LiYScAgS4 in P-1, #2 / ML-r2SCAN meta-GGA / hole effective mass m_p* 0.75 m₀